* Fm-3m NbC(100) on P63/mcm Nb5N6(10-10): ML-r²SCAN+rVV10 contact potential difference V_CPD 0.14 eV
* BaGa2I8 (C2/m): ML-r²SCAN+U+rVV10 shifted to the HSE06 gap ideal PCE at 0.5 μm absorber thickness (direct transitions only) 2.0 %